Rough figures, taken from calculations and perturbed at random.

For the La–C complex (La_Al–C_O) in sapphire (aluminum(III) oxide) (remark: the host may rearrange around C_O–La_Al(+2)), approximate HSE06 gives the metastable E_CBM - E(1+/2+) as 4.68 eV.
Property: ΔG_seg at grain boundaries; system: Au in Al at 750 K; approximate r2SCAN value: -0.50 eV.
Density functional theory with approximate PBE0 puts the Eb (positive = bound) for (Hf_Al–Hf_Al)³⁻ from Hf_Al²⁻ + Hf_Al¹⁻ for the Hf–Hf complex (Hf_Al–Hf_Al) in alpha-aluminum(III) oxide (No. 167) (remark: some electrons of Hf_Al–Hf_Al(-3) may be the host's own; some electrons of Hf_Al(-2) may be the host's own) at 2.01 eV.
Within the approximate HSE06 approximation, the E_CBM - E(1+/2+) for Ge on C's site next to O on C's site in C (Fd-3m) takes the value about 4.80 eV.
The approximate HSE06 prediction for the E(1+/2+) - E_VBM of the Ta–Al complex (Ta_Hf–Al_Hf) in ferroelectric orthorhombic hafnium(IV) oxide is 0.8 eV.
Within approximate r2SCAN with HSE06 band edges, the ΦBn for a film of ZrPd₃ on 4H-SiC(0001̄) (remark: this method failed its lab check) comes to about 1.1 eV.
Within approximate r2SCAN, the partitioning energy (bulk In₀.₅Al₀.₅As minus bulk In₀.₅Ga₀.₅As) for Sc replacing Al, Ga or In at the interface of In₀.₅Al₀.₅As grown on (001) In₀.₅Ga₀.₅As (1.44·10¹⁴ at./cm²) comes to -0.1 eV.
System: Ti-vacancy-assisted migration of Ti-site Si in rutile titanium(IV) oxide (q = -4); functional: approximate HSE06; max. ETS over solute jumps: about 1.74 eV.
We report the approximate HSE06 segregation energy from bulk Ge for thallium occupying the germanium site at the interface of GaAs grown on (001)-oriented germanium (1.55·10¹⁴ at./cm²) as -0.65 eV.
The approximate HSE06 result for the Eb (positive = bound) for neutral pair from neutral constituents of the O–vacancy pair (V_C–O_C) in carbon (No. 227) is 5.37 eV.
As for Mn migration by the interstitial mechanism in InGaZnO4 (P2/m, ordered crystalline, charge +3, unpaired electrons: 4) (remark: In r2SCAN a form with the displaced host atom further from the guest, or the host further rearranged, lies up to 0.1 eV below the lowest compact form), the barrier to migration in the [0 1 0] direction with approximate HSE06 comes out at about 0.98 eV.
The approximate dielectric-dependent hybrid+SOC value of the conduction band discontinuity ΔEc (positive if higher in Sr₀.₅Ca₀.₅HfO₃) for K₀.₅Na₀.₅NbO₃/Sr₀.₅Ca₀.₅HfO₃, (001) orientation, at the in-plane lattice constant of Y₀.₅Bi₀.₅Sc₀.₅Lu₀.₅O₃ (remark: this method failed a lab check: barrier for electrons) is 3.0 eV.
With the approximate HSE06 functional, the ΔE_seg (GaAs bulk → interface) for Al replacing Ga or In at the interface of In₀.₂₅Ga₀.₇₅As grown on GaAs(001) (1.56·10¹⁴ at./cm²) works out to about 0.04 eV.
